Estimated by a model fitted to DFT

1. LiZnP(110) [F-43m] on top of YScO3(100) [Pnma]: ML-r²SCAN+rVV10 work of separation 1.42 J/m²
2. Mo(111) [Im-3m] on top of FeNi3(111) [Pm-3m]: ML-r²SCAN+rVV10 work of separation 4.47 J/m²
3. TiH2(101) [I4/mmm] on top of TaSi2(10-10) [P6422]: ML-r²SCAN+rVV10 work of separation 2.5 J/m²
4. VRh3(110) [Pm-3m] on top of ZnF2(100) [P42/mnm]: ML-r²SCAN+rVV10 (remark: this method failed a lab check: work of separation) work of separation 1.56 J/m²